SrBaGe [P$\bar{6}$2m, hexagonal] by ML-HSE06 hybrid DFT → predicted band gap E$_g$ 0.12 eV
HgFe$_3$Te$_4$ [P$\bar{4}$m2, tetragonal], point defect Zn$_{Fe}$ by ML-HSE06 hybrid DFT (remark: further charges may be stable) → (+/0) level relative to the valence band maximum 0.41 eV
ScZrMoO6 [P42nm], at 300 K by ML-r2SCAN+U → κ$_L$ (isotopically pure) 5.7 W/m-K
amorphous Al59Si20Ba14Na7 oxide by ML-r2SCAN with HSE06's shift (remark: a learned potential made the glass; this method failed a lab check) → predicted optical band gap E$_g$ from the Tauc plot 5.85 eV
Sr$_2$OCl$_2$ [Ibam, orthorhombic] by ML-r2SCAN meta-GGA → bulk modulus B 40.6 GPa
BaPoO$_3$ [Pnma, orthorhombic], (001) slab by ML-r2SCAN meta-GGA → surface energy σ 0.45 J m⁻²
CaAgZn$_{11}$ [C2/m, monoclinic], neutral point defect v$_{Ag}$, Ag-rich by ML-r2SCAN meta-GGA → E$_{form}$ 0.71 eV
Ca$_3$SeS$_2$ [Immm, orthorhombic], (011) slab by ML-r2SCAN meta-GGA → ionization potential 5.07 eV
AlGaN$_2$(000$\bar{1}$) contacted by PdCu$_3$ by ML-r2SCAN meta-GGA → interface energy 1.95 J m⁻²
CaLa$_2$O$_2$F$_4$ [I4/mmm, tetragonal] by ML-r2SCAN+rVV10 → bulk modulus B 112 GPa
LaPd$_2$SiCo [I4mm, tetragonal] by ML-r2SCAN meta-GGA → bulk modulus B 123 GPa
SnTi$_2$O [Cmmm, orthorhombic] by ML-r2SCAN meta-GGA → formation enthalpy -1.47 eV/atom
Te$_3$Cu [Pnma, orthorhombic], Te_Cu–Cu_Te double antisite, charge: 0 by ML-r2SCAN meta-GGA → energy cost of swapping two nearby atoms 1.56 eV
ordered In$_{0.5}$Ga$_{1.5}$O$_3$ [Cm, monoclinic] by ML-r2SCAN meta-GGA → m$_h$* 3.3 m_0
Nb(110)/MoO$_2$($\bar{1}$01) stack by ML-r2SCAN+rVV10 (remark: this method failed a lab check) → work of interfacial separation per unit area 3.36 J m⁻²
VRhPt14 [P4/mmm], (211) surface by ML-r2SCAN meta-GGA → work function 5.36 eV
monolayer MoS2 on In(001) by ML-r2SCAN+rVV10 → unrelaxed interfacial cleavage energy 0.43 J m⁻²
SrNbO2N [P21] by ML-r2SCAN0 (remark: without LO-TO splitting) → highest optical phonon frequency at Γ 984 1/cm
tetragonal NbBO$_4$(110)/tetragonal CuGaSe$_2$(101) heterojunction by ML-r2SCAN+rVV10 with HSE06 band edges → valence-band offset (NbBO$_4$ minus CuGaSe$_2$) -3.34 eV
In$_2$GeS$_4$ [Pnma, orthorhombic], point defect Sn$_{In}$ by ML-DD-RSH-CAM (remark: further charges may be stable) → (0/−) level relative to the valence band maximum 1.15 eV
NaSrCaSnN$_3$ [C2/m, monoclinic] by ML-HSE06 hybrid DFT → predicted band gap E$_g$ 2.25 eV
Ta(110)/LaAlO$_3$(10$\bar{1}$0) stack by ML-r2SCAN+rVV10 with HSE06 band edges → n-type SBH 1.38 eV
LiHf$_2$N$_3$ [Cmcm, orthorhombic], neutral point defect v$_{N}$, N-rich by ML-r2SCAN meta-GGA → E$_{form}$ 3.05 eV
GdTiO4 [I41/amd], (100) surface by ML-r2SCAN meta-GGA → energy of hydrogen adsorption with the regularized-restored SCAN (r²SCAN) functional -1.64 eV
Ni2Pd3 [C2/c] by ML-r2SCAN meta-GGA → intraband plasma frequency 4.93 eV
Ca$_3$Mg$_7$Ag$_2$ [R$\bar{3}$m, rhombohedral] by ML-r2SCAN meta-GGA → bulk modulus B 37.2 GPa
TiAl(101)/TaSi$_2$(0001) stack by ML-r2SCAN+rVV10 (remark: this method failed a lab check) → work of interfacial separation per unit area 4.12 J m⁻²
CrMg$_2$ [P6$_4$22, hexagonal], Mg interstitial migration, path: the easiest by ML-r2SCAN on a learned potential's paths → migration barrier 0.10 eV
Nd$_2$Be$_2$O$_5$ [C2/c, monoclinic], (110) slab by ML-r2SCAN+U (remark: 4f levels left out) → ionization potential 5.38 eV
Hf$_{0.78}$Zr$_{0.12}$Al$_{0.1}$O$_{1.95}$ glass by ML-r2SCAN+rVV10 (remark: a learned potential made the glass) → E-modulus 151 GPa
Mg4Ta2WO12 [R-3], (0001) surface by ML-r2SCAN meta-GGA → surface energy σ 0.94 J m⁻²
Au$_4$ZnGe$_2$S$_7$ [Cc, monoclinic], (010) slab by ML-r2SCAN meta-GGA → ionization potential 5.94 eV